Machine-learning estimates for real and hypothetical materials

According to ML-r2SCAN+rVV10, the VSe2/monolayer GaTe contact has a unrelaxed work of separation of 0.26 J/m².
At the ML-r2SCAN+rVV10 level, the TaN(110)/monolayer InSe contact shows a unrelaxed work of separation of 4.00 J/m².
At the ML-r2SCAN+rVV10 level, the Ta(111)/monolayer ZrSe2 contact shows a unrelaxed work of separation of 2.25 J/m².
According to ML-r2SCAN+rVV10, monolayer PdS2 on TiN(100) has a unrelaxed work of separation of 1.14 J/m².
According to ML-r2SCAN+rVV10, the Pt3Sn(111)/monolayer MoS2 contact has a unrelaxed work of separation of 0.94 J/m².
At the ML-r2SCAN+rVV10 level, monolayer PtSe2 on Rh(110) shows a unrelaxed work of separation of 1.98 J/m².
According to ML-r2SCAN+rVV10, the PtTe/monolayer ZrNCl contact has a unrelaxed work of separation of 0.23 J/m².
At the ML-r2SCAN+rVV10 level, the Ag(100)/monolayer HfS2 contact shows a unrelaxed work of separation of 0.78 J/m².
According to ML-r2SCAN+rVV10, the PtTe/monolayer GaSe contact has a unrelaxed work of separation of 0.28 J/m².
According to ML-r2SCAN+rVV10, monolayer α-In2Se3 (tetrahedral In down) on RuO2(110) has a unrelaxed work of separation of 0.40 J/m².
According to ML-r2SCAN+rVV10, the Pd(110)/monolayer Bi2Te3 contact has a unrelaxed work of separation of 2.61 J/m².
At the ML-r2SCAN+rVV10 level, the Ni(110)/monolayer PtTe2 contact shows a unrelaxed work of separation of 2.00 J/m².
At the ML-r2SCAN+rVV10 level, monolayer PtTe2 on Ru(0001) shows a unrelaxed work of separation of 1.93 J/m².
At the ML-r2SCAN+rVV10 level, the Nb(100)/monolayer HfS2 contact shows a unrelaxed work of separation of 2.96 J/m².
At the ML-r2SCAN+rVV10 level, the Os(0001)/monolayer WSi2N4 contact shows a unrelaxed work of separation of 0.45 J/m².
At the ML-r2SCAN+rVV10 level, the Cu(111)/monolayer phosphorene contact shows a unrelaxed work of separation of 1.49 J/m².